Estimates, from a fitted model

# ML-estimated mean atomic volume [Å³]; ML-estimated highest zone-centre phonon frequency [cm⁻¹]
MnClBr₂O₂ is 23.0 850
Ca₂Sb₃ is 29.8 220
KB₆Cl₆ is 20.2 1200
Li₄BiO₃N₂H₄Br is 12.44 2600
Al2Co2Sb3 is 19.08 360
CrMnTaTe₆ is 26.4 230
LiKSiF₆ is 12.80 800
P12H18Pd3Rh2O15 is 12.57 2600
BaHfGa₁.₆Al₀.₄O₆ is 13.58 860
CoVLiO₄ is 10.55 870
H4IN6OCl is 14.13 3400
Co₂Nd₂GeC is 18.11 570
NdH₂SeO₅F is 12.02 2000
FeSc₂O₄ is 11.89 670
CeSeO is 19.88 420
W₂NaCs₃O₈ is 20.5 920
Ba₁₀H₇IN₂O₂ is 24.5 940
Y15B14C19 is 12.57 1500
GaH₆C₃O₉ is 9.81 3100
BaCaSi is 32.8 240
BaH7C3Te3N3O3 is 16.15 3200
ReBr4 is 29.3 290
FeKP is 21.9 390
AlB₁₅NdV is 8.74 1100